Machine-learning estimates, not calculations

| Formula | Space group | System | Functional | Remark | Result |
|---|---|---|---|---|---|
| m-hafnium dioxide | - | scandium replacing hafnium neighboring molybdenum replacing hafnium (Sc_Hf–Mo_Hf) | ML-estimated HSE06 | shallow levels aren't counted | donor level (+/0) above E_v 2.82 eV |
| theta-aluminium oxide | - | arsenic replacing oxygen neighboring arsenic replacing oxygen (As_O–As_O) | ML-predicted HSE06 | shallow levels aren't counted | triple donor level (3+/2+) above E_v 0.87 eV |
| monoclinic ZrO2 | P21/c | Fe on Zr's site next to Y on Zr's site | estimated HSE06 | shallow levels aren't counted | double donor level (2+/+) above E_v 0.17 eV |
| 2H-aluminum nitride | - | carbon interstitial neighboring chlorine replacing nitrogen (C_i–Cl_N) | ML-estimated HSE06 | shallow levels aren't counted | donor level (+/0) above E_v 2.4 eV |